Approximate values: calculated results with some random noise added.

[approximate HSE] The pairing energy (positive means attraction) for Al_Zr′ + Y_Hf′ ⇌ (Al_Zr-Y_Hf)′′ for an Al–Y defect pair (Al_Zr–Y_Hf) in ordered Hf0.5Zr0.5O2 (Pc, atomically ordered alloy) is -0.5 eV.
The approximate r²SCAN number for the pairing energy (positive means attraction) for N_C× + H_i× ⇌ (N_C-H_i)× of N on C's site next to interstitial H in C (Fd-3m) is 3.5 eV.
The short answer is that the approximate HSE pairing energy (positive means attraction) for EF at midgap for C on Ge's site next to N on Ge's site in diamond-cubic Ge (Fd-3m) is 0.35 eV.
For N on O's site next to N on O's site in alpha-SnO (P4/nmm), we find the approximate r²SCAN pairing energy (positive means attraction) for N_O′ + N_O′ ⇌ (N_O-N_O)′′ to be about -0.11 eV.
The pairing energy (positive means attraction) for EF at the CBM for an Al–vacancy defect pair (Al_Ga–Va_Ga) in wurtzite GaN, according to approximate HSE, is 0.34 eV.
We report the approximate r²SCAN pairing energy (positive means attraction) for C_Si× + Cl_C•• ⇌ (C_Si-Cl_C)•• for a C–Cl defect pair (C_Si–Cl_C) in 4H-SiC (P63mc) (remark: C_Si–Cl_C can rearrange into a lower defect) as 2.42 eV.
Result for a Cl–O defect pair (Cl_O–O_i) in alpha-Al2O3 (R-3c) (remark: the host may rearrange around Cl_O(-1)), approximate HSE level, pairing energy (positive means attraction) for EF at the CBM: about 0.77 eV.
This section concerns a Ge–N defect pair (Ge_Si–N_i) in Si-I, whose pairing energy (positive means attraction) for Ge_Si× + N_i′ ⇌ (Ge_Si-N_i)′ in approximate r²SCAN is -0.05 eV.
Turning to a lanthanum–oxygen divacancy (Va_La–Va_O) in rhombohedral LaAlO3, the approximate r²SCAN pairing energy (positive means attraction) for Va_La′′′ + Va_O• ⇌ (Va_La-Va_O)′′ amounts to about 0.5 eV.
At the approximate PBE0 level, the pairing energy (positive means attraction) for Ag_Zn′ + Si_Zn•• ⇌ (Ag_Zn-Si_Zn)• for an Ag–Si defect pair (Ag_Zn–Si_Zn) in wurtzite ZnO is 1.40 eV.
The pairing energy (positive means attraction) for EF at the CBM for a F–F defect pair (F_O–F_O) in α-SnO, according to approximate HSE, is about 0.01 eV.
Approximate HSE predicts the pairing energy (positive means attraction) for EF at the CBM for As on Si's site next to Te on Si's site in diamond cubic Si (Fd-3m) to be 0.61 eV.
The short answer is that the approximate HSE pairing energy (positive means attraction) for Ga_Hf× + Y_Hf× ⇌ (Ga_Hf-Y_Hf)× for a Ga–Y defect pair (Ga_Hf–Y_Hf) in ordered Hf0.5Zr0.5O2 (Pc, atomically ordered alloy) (remark: the host may rearrange around Ga_Hf–Y_Hf(0)) is about 0.24 eV.
When a Ca–Zr defect pair (Ca_Al–Zr_Al) in alpha-Al2O3 is treated with approximate r²SCAN, the pairing energy (positive means attraction) for Ca_Al′ + Zr_Al• ⇌ (Ca_Al-Zr_Al)× is 0.6 eV.
Based on approximate HSE, the pairing energy (positive means attraction) for C_Si× + C_Si× + e⁻ ⇌ (C_Si-C_Si)′ for a C–C defect pair (C_Si–C_Si) in c-Si is estimated at about -0.87 eV.
